Machine-learning estimates, not calculations

ML-predicted r2SCAN+rVV10 run on Sc (0001) bonded to Al-terminated Ti3AlC2 (0001) (312 MAX type) (remark: this method has passed no lab check, and failed one on pairs that react) finished: separation work = 3.1 J m⁻²
ML-predicted r2SCAN+rVV10 run on ScPt3 (111) on Ta2C (0001) finished: ideal work of separation (W_sep) = 5.2 J m⁻²
ML-predicted r2SCAN+rVV10 run on CoAl (110) on CoGe2 (110) finished: ideal work of separation (W_sep) = 3.2 J m⁻²
ML-predicted r2SCAN+rVV10 run on CoSn (20-21) on PdCu3 (110) finished: ideal work of separation (W_sep) = 2.7 J m⁻²
ML-predicted r2SCAN+rVV10 run on SiTe2 (10-10) on NbRu (111) finished: ideal work of separation (W_sep) = 3.1 J m⁻²
ML-predicted r2SCAN+rVV10 run on Ti2InN (0001) on SrBiO3 (011) (remark: this method failed a lab check: work of separation) finished: ideal work of separation (W_sep) = 4.6 J m⁻²
ML-predicted r2SCAN+rVV10 run on Ir (111) bonded to YAlO3 (010) (orthorhombic perovskite type) (remark: this method failed a lab check: a work of adhesion's change between two substrates) finished: separation work = 2.2 J m⁻²
ML-predicted r2SCAN+rVV10 run on CdO (100) on BaCO3 (100) finished: ideal work of separation (W_sep) = 0.6 J m⁻²
ML-predicted r2SCAN+rVV10 run on AlN (11-20) on Ca2SiO4 (010) finished: ideal work of separation (W_sep) = 1.6 J m⁻²
ML-predicted r2SCAN+rVV10 run on Ti (0001) on ZnSb (010) (remark: this method failed a lab check: work of separation) finished: ideal work of separation (W_sep) = 2.4 J m⁻²
ML-predicted r2SCAN+rVV10 run on Cmcm Pd3Te2(010) on Fm-3m ScS(100) finished: ideal work of separation (W_sep) = 1.4 J m⁻²
ML-predicted r2SCAN+rVV10 run on RbLaO2 (0001) on PbTi3O7 (101) finished: ideal work of separation (W_sep) = 0.4 J m⁻²
ML-predicted r2SCAN+rVV10 run on TiRe (110) on Ti3B4 (001) finished: ideal work of separation (W_sep) = 4 J m⁻²
ML-predicted r2SCAN+rVV10 run on P42/nmc HfO2(100) on Cmcm CaPtO3(010) finished: ideal work of separation (W_sep) = 1.2 J m⁻²
ML-predicted r2SCAN+rVV10 run on Fm-3m TaC(100) on Fd-3m LaMg2(111) finished: ideal work of separation (W_sep) = 2.1 J m⁻²
ML-predicted r2SCAN+rVV10 run on ThRh3 (110) on Pt (111) finished: ideal work of separation (W_sep) = 4.2 J m⁻²
ML-predicted r2SCAN+rVV10 run on B (10-11) on Y2Si2O7 (010) finished: ideal work of separation (W_sep) = 2.3 J m⁻²
ML-predicted r2SCAN+rVV10 run on R-3m B13C2(0001) on Amm2 BaTiO3(100) (remark: this method failed a lab check: work of separation) finished: ideal work of separation (W_sep) = 2.6 J m⁻²
ML-predicted r2SCAN+rVV10 run on PtS (101) on BaZrO3 (110) finished: ideal work of separation (W_sep) = 1 J m⁻²
ML-predicted r2SCAN+rVV10 run on hexagonal MoS2 (0001) on Ge2Sb2Te5 (0001) finished: ideal work of separation (W_sep) = 0.3 J m⁻²
ML-predicted r2SCAN+rVV10 run on F-43m InAs(110) on Fm-3m Cs2ZrCl6(110) finished: ideal work of separation (W_sep) = 0.2 J m⁻²
ML-predicted r2SCAN+rVV10 run on Pd (001) bonded to NaTaO3 (001) (orthorhombic perovskite type) (remark: this method failed a lab check: a work of adhesion's change between two substrates) finished: separation work = 1.1 J m⁻²
ML-predicted r2SCAN+rVV10 run on NiAl (110) bonded to BaWO4 (101) (scheelite type) (remark: this method failed a lab check: a work of adhesion's change between two substrates) finished: separation work = 0.5 J m⁻²
ML-predicted r2SCAN+rVV10 run on Pm-3m Pd3Sn(111) on Pm-3m TmAu(110) finished: ideal work of separation (W_sep) = 2.9 J m⁻²
ML-predicted r2SCAN+rVV10 run on La2Sn2O7 (100) on Cu3TaS4 (100) finished: ideal work of separation (W_sep) = 1.3 J m⁻²
ML-predicted r2SCAN+rVV10 run on LiTa3O8 (010) on BaI2 (001) finished: ideal work of separation (W_sep) = 0.7 J m⁻²
ML-predicted r2SCAN+rVV10 run on Pt3Ge (101) on Dy (0001) finished: ideal work of separation (W_sep) = 4.1 J m⁻²
ML-predicted r2SCAN+rVV10 run on NiAl (110) bonded to SiC (110) (zinc blende structure) (remark: this method failed its lab check) finished: separation work = 2.8 J m⁻²
ML-predicted r2SCAN+rVV10 run on Ti5Si4 (001) on CaTi2O4 (001) finished: ideal work of separation (W_sep) = 2.2 J m⁻²
ML-predicted r2SCAN+rVV10 run on NbP (103) on AlP (110) (remark: this method failed a lab check: work of separation) finished: ideal work of separation (W_sep) = 1.1 J m⁻²
ML-predicted r2SCAN+rVV10 run on Sr(111) on YAlO3(100) (orthorhombic perovskite structure) (remark: this method failed a lab check: a work of adhesion's change between two substrates) finished: separation work = 1.1 J m⁻²
ML-predicted r2SCAN+rVV10 run on PtSb (10-10) on Mg (0001) finished: ideal work of separation (W_sep) = 1.4 J m⁻²